These calculated values have been blurred a little, so none is exact

When a pair made of a vanadium atom occupying a Si lattice site and a C vacancy in 4H-SiC is calculated with approximate hybrid DFT (HSE06), the E<sub>bind</sub> for vanadium<sub>Si</sub>′ + V<sub>C</sub>′ → (vanadium<sub>Si</sub>-V<sub>C</sub>)′′ (positive means attraction) is 2.71 eV.
We ran approximate hybrid DFT (HSE06) on a vacancy of O next to a vacancy of O in wurtzite ZnO (P63mc) and found that its E<sub>bind</sub> for V<sub>O</sub><sup>×</sup> + V<sub>O</sub><sup>×</sup> → (V<sub>O</sub>-V<sub>O</sub>)<sup>×</sup> (positive means attraction) is 0.21 eV.
When Hf on Si's site next to N on O's site in alpha-quartz SiO2 (P3221) is calculated with approximate hybrid DFT (HSE06), the E<sub>bind</sub> for neutral defects (positive means attraction) is -0.5 eV.
When the C-Cl pair (C<sub>Al</sub>–Cl<sub>O</sub>) in α-Al<sub>2</sub>O<sub>3</sub> (R-3c) is calculated with approximate hybrid DFT (HSE06) (remark: a lower state of C_Al–Cl_O(+3) may be missing; C_Al–Cl_O can rearrange into a lower defect), the E<sub>bind</sub> for C<sub>Al</sub><sup>••</sup> + Cl<sub>O</sub><sup>•</sup> → (C<sub>Al</sub>-Cl<sub>O</sub>)<sup>•••</sup> (positive means attraction) is 1 eV.
We ran approximate hybrid DFT (HSE06) on B on Be's site next to Li on Be's site in wurtzite BeO (P63mc) and found that its E<sub>bind</sub> for Fermi energy at the valence band edge (positive means attraction) is 0.17 eV.
When F on O's site next to interstitial H in beta-Ga2O3 (C2/m) is calculated with approximate hybrid DFT (HSE06), the E<sub>bind</sub> for F<sub>O</sub><sup>•</sup> + H<sub>i</sub><sup>•</sup> + 2 e⁻ → (F<sub>O</sub>-H<sub>i</sub>)<sup>×</sup> (positive means attraction) is 0.58 eV.
When the Y-vacancy pair (Y<sub>Ca</sub>–V<sub>Ca</sub>) in cubic CaF<sub>2</sub> is calculated with approximate hybrid DFT (HSE06), the E<sub>bind</sub> for Y<sub>Ca</sub><sup>•</sup> + V<sub>Ca</sub>′ → (Y<sub>Ca</sub>-V<sub>Ca</sub>)<sup>×</sup> (positive means attraction) is 0.76 eV.
When the F-W pair (F<sub>O</sub>–W<sub>Hf</sub>) in HfZrO<sub>4</sub> (Pc) (alloy in an ordered configuration) is calculated with approximate hybrid DFT (HSE06), the E<sub>bind</sub> for F<sub>O</sub><sup>•</sup> + W<sub>Hf</sub><sup>••</sup> → (F<sub>O</sub>-W<sub>Hf</sub>)<sup>•••</sup> (positive means attraction) is -0.88 eV.
When F on O's site next to Zn on In's site in bixbyite In2O3 (Ia-3) is calculated with approximate hybrid DFT (HSE06), the E<sub>bind</sub> for F<sub>O</sub><sup>•</sup> + Zn<sub>In</sub><sup>×</sup> → (F<sub>O</sub>-Zn<sub>In</sub>)<sup>•</sup> (positive means attraction) is 0.35 eV.
When Ge on Al's site next to interstitial N in wurtzite AlN (P63mc) is calculated with approximate hybrid DFT (HSE06) (remark: the host may rearrange around Ge_Al–N_i(-4); Ge_Al–N_i(-4) may not be converged), the E<sub>bind</sub> for Ge<sub>Al</sub>′ + N<sub>i</sub>′′′ → (Ge<sub>Al</sub>-N<sub>i</sub>)′′′′ (positive means attraction) is 0.56 eV.
We ran approximate hybrid DFT (HSE06) on the Pt-O pair (Pt<sub>Si</sub>–O<sub>i</sub>) in Si and found that its E<sub>bind</sub> for Fermi energy at mid-gap (positive means attraction) is 0.47 eV.
We ran approximate hybrid DFT (HSE06) on the F-vacancy pair (F<sub>O</sub>–V<sub>O</sub>) in hexagonal La<sub>2</sub>O<sub>3</sub> (P-3m1) and found that its E<sub>bind</sub> for F<sub>O</sub><sup>•</sup> + V<sub>O</sub><sup>•</sup> → (F<sub>O</sub>-V<sub>O</sub>)<sup>••</sup> (positive means attraction) is -0.35 eV.
We ran approximate hybrid DFT (HSE06) on the Al-F pair (Al<sub>Sn</sub>–F<sub>O</sub>) in rutile SnO<sub>2</sub> and found that its E<sub>bind</sub> for Fermi energy at mid-gap (positive means attraction) is 0.77 eV.
We ran approximate hybrid DFT (HSE06) on the Nb-N pair (Nb<sub>Hf</sub>–N<sub>i</sub>) in monoclinic HfO<sub>2</sub> (P2<sub>1</sub>/c) (remark: Nb_Hf–N_i can rearrange into a lower defect; N_i can rearrange into a lower defect) and found that its E<sub>bind</sub> for Nb<sub>Hf</sub><sup>•</sup> + N<sub>i</sub><sup>•••</sup> → (Nb<sub>Hf</sub>-N<sub>i</sub>)<sup>••••</sup> (positive means attraction) is 0.06 eV.
When the Zr-H pair (Zr<sub>Sc</sub>–H<sub>i</sub>) in C-type Sc<sub>2</sub>O<sub>3</sub> is calculated with approximate hybrid DFT (HSE06), the E<sub>bind</sub> for neutral defects (positive means attraction) is 3.38 eV.
We ran approximate hybrid DFT (HSE06) on C on P's site next to Si on In's site in zinc-blende InP (F-43m) and found that its E<sub>bind</sub> for neutral defects (positive means attraction) is 1.74 eV.